Estimates, from a fitted model

- Cs0.6K0.4Ag2PO4: ML-estimated bandgap ~ 3.3 electron volts
ML-estimated E_g of K2Ag3Sb3Te7 at 300 K: 0.84 eV
Short answer: ML-estimated fundamental gap of CrMn6N2O12 is 2.23 eV.
FeSiSe is characterized by an ML-estimated fundamental band gap of 0.83 electron volts.
Sample: Rb2CdSnS4. Known ML-estimated E_g: 2.5 electronvolts.
The tabulated ML-estimated band-gap energy of Bi0.6Sc0.4VO4 is 1.91 eV.
Hg3Ag2(SnS4)2; ML-estimated forbidden gap; 2.04 eV
The room-temperature ML-estimated band-gap energy in K2ZnO2 is 3.51 electronvolts.
Meanwhile, the ML-estimated band gap of Sr2MgO2Br2 is 4.94 eV.
We note that GdSCl [Pnma] has an ML-estimated forbidden gap of 2.6 eV.
Ho3InS6 shows an ML-estimated forbidden gap of around 2.69 eV.
Property summary for BiSCl0.9I0.1: ML-estimated forbidden gap, 1.7 eV.
At room temperature, Rb2CuO2 has an ML-estimated energy gap of 1.80 eV.
Recall that the ML-estimated fundamental gap of LiGeS2 is 2.27 electron-volts.
HFe(WO4)2 (P2/c)    ML-estimated band gap    2.53 electron-volts
IIRC the ML-estimated band gap of Li2Cd(SnTe3)2 is around 0.92 eV.